Values estimated by a neural network for known or invented materials (not first-principles results).

When CeICl (space group No. 186) is calculated with ML-r2SCAN+U, the incompressibility is 14.6 GPa.